Surrogate-model predictions

ML-HSE06 predicts that the Ba_Hf-Se_O pair in monoclinic HfO2 [P21/c] has a stabilization energy of the pair in Ba_Hf(0) + Se_O(+2) → Ba_Hf–Se_O(+2) of 3.12 eV. ML-HSE06 predicts that zinc on the carbon site beside aluminum on the silicon site in 4H-SiC has a complex binding energy, Al_Si(-1) + Zn_C(-2) → Al_Si–Zn_C(-3) of -1.5 eV. ML-HSE predicts that interstitial F next to interstitial vanadium (V, which isn't a vacancy) in diamond cubic Si [Fd-3m] has a binding energy (positive if they attract) (F_i(+1) + vanadium_i(0) → F_i–vanadium_i(+1)) of 1.35 eV. estimated HSE06 predicts that the nearest-neighbour configuration of Si occupying one Hf site and Be on the Hf sublattice in Hf0.5Zr0.5O2 in hafnia's polar orthorhombic form, with Hf and Zr in alternate (001) planes has a binding energy (positive if they attract) (Be_Hf(0) + Si_Hf(+1) → Be_Hf–Si_Hf(+1)) of 1.25 eV. ML-predicted HSE06 gives Nb at a Zr site paired with interstitial Li in monoclinic ZrO2 [P21/c] a defect-pair binding energy for Nb_Zr(+1) + Li_i(+1) → Nb_Zr–Li_i(+2) of -0.05 eV. surrogate HSE06 gives the P_In-Be_i complex in InGaZnO4 [P2/m] (an ordered alloy) a pair binding energy for a Fermi level at the valence band's top of -0.61 eV. ML-HSE06 gives a vacant N site directly beside the Ga_i defect in wurtzite GaN an association energy for v_N(0) + Ga_i(+1) → v_N–Ga_i(+1) of 2.79 eV. surrogate HSE06 gives interstitial beryllium beside yttrium at an aluminum site in alpha-Al2O3 [R-3c] a binding energy (attraction positive) for Y_Al(0) + Be_i(0) + e⁻ → Y_Al–Be_i(-1) of 0.55 eV.